Estimated by a model fitted to DFT

When Ta$_5$Si$_3$(110) grown on ScNi$_2$(111) is calculated with ML-estimated r2SCAN+rVV10, the work of separation (WoS) is 4.53 J/m². When P4/mbm Mo3B2(201) on Pa-3 PdAs2(110) is calculated with ML-estimated r2SCAN+rVV10, the work of separation (WoS) is 2.95 J/m².